Surrogate-model predictions

Formula  Theory  Remark  Interfacial work of separation [J m⁻²]
Co(0001) on HfC(001) (rock salt structure)  estimated r2SCAN+rVV10  this method has passed no lab check, and failed one on pairs that react  3.1
α-W(100) on top of rhombohedral boron subarsenide (01-12)  estimated r2SCAN+rVV10  this method failed a lab check: work of separation  4
orthorhombic Pd<sub>2</sub>B(010) on top of orthorhombic niobium monoboride (001)  estimated r2SCAN+rVV10  -  3.9
monoclinic manganese phosphorus trisulfide (001) on top of cubic cadmium sulfide (110)  estimated r2SCAN+rVV10  -  0.2
P63/mmc Sr(10-11) on Fm-3m Ag(111)  estimated r2SCAN+rVV10  -  1.6
orthorhombic FeAl<sub>3</sub>Si<sub>2</sub>(110) on top of rhombohedral thallium(I) oxide (0001)  estimated r2SCAN+rVV10  this method failed a lab check: work of separation  0.5
trigonal tantalum hemicarbide (0001) on top of MoSi2-type TaNi<sub>2</sub>(110)  estimated r2SCAN+rVV10  -  5.3
Pmmn Cu3Sn(100) on Pm-3m TiIr3(111)  estimated r2SCAN+rVV10  -  3.9
I4/mcm Ta5Si3(110) on Pm-3m TlBr(110)  estimated r2SCAN+rVV10  this method failed a lab check: work of separation  1.4
tetragonal Ti<sub>5</sub>Te<sub>4</sub>(110) on top of orthorhombic palladium monogermanide (011)  estimated r2SCAN+rVV10  -  1
Ccce AuSn4(010) on P-4m2 HgCdTe2(001) [zincblende (100)]  estimated r2SCAN+rVV10  this method failed a lab check: work of separation  0.4
orthorhombic Sr<sub>3</sub>Sn<sub>2</sub>O<sub>7</sub>(100) on top of cubic sodium bromide (100)  estimated r2SCAN+rVV10  -  0.8
hexagonal ruthenium(10-10) on top of hexagonal tantalum diboride (10-11)  estimated r2SCAN+rVV10  -  4.8
rhombohedral NaInS<sub>2</sub>(10-14) on top of perovskite yttrium scandate (001)  estimated r2SCAN+rVV10  -  0.9
hexagonal tantalum disilicide (0001) on top of tetragonal CuAu(101)  estimated r2SCAN+rVV10  -  3
tetragonal molybdenum disilicide (101) on top of hexagonal boron nitride (0001)  estimated r2SCAN+rVV10  this method failed a lab check: work of separation  0.4
orthorhombic dinickel germanide (100) on top of orthorhombic niobium monoboride (010)  estimated r2SCAN+rVV10  -  4.2
interface between barium(110) and vanadium disilicide (11−21)  estimated r2SCAN+rVV10  this method has passed no lab check, and failed one on pairs that react  1.7
tetragonal Sr<sub>3</sub>Ti<sub>2</sub>O<sub>7</sub>(001) on top of orthorhombic YCuS<sub>2</sub>(001)  estimated r2SCAN+rVV10  -  0.6
tetragonal iron platinum (100) on top of rock-salt magnesium oxide (100)  estimated r2SCAN+rVV10  this method failed a lab check: work of separation  1
monoclinic Ni<sub>5</sub>Ge<sub>3</sub>(100) on top of body-centered tetragonal indium(101)  estimated r2SCAN+rVV10  -  2.4
cubic LaMg(111) on top of cubic BaMoO<sub>3</sub>(111)  estimated r2SCAN+rVV10  -  3.1
D03 triiron silicide (100) on top of cubic titanium nitride (100)  estimated r2SCAN+rVV10  -  3.1
tetragonal Mo<sub>5</sub>Ge<sub>3</sub>(100) on top of rhombohedral aluminum fluoride (01-12)  estimated r2SCAN+rVV10  this method failed a lab check: work of separation  0.7